According to ML-DFT-r2SCAN, GaLu7Mo12O48 (P2/m) has a bulk modulus of 42 GPa.
According to ML-DFT-r2SCAN, Hf5Y3N12 (I2_13) has a shear modulus of 86 GPa.